rhombohedral NaYS2 (sodium yttrium sulfide) in R-3m, no. 166 | ML-DFT-r2SCAN | effective mass of a hole (m*h) 1.04 m_0
triclinic ZrSeO5 in P1, no. 1 | ML-DFT-r2SCAN | effective mass of a hole (m*h) 4.5 m_0
monoclinic Na2SiPCNO2 in C2/m, no. 12 | ML-DFT-r2SCAN | effective mass of a hole (m*h) 2.72 m_0
cubic Rb2AuBr5 (rubidium gold bromide) in P2_13, no. 198 | ML-r2SCAN+rVV10 | effective mass of a hole (m*h) 4.6 m_0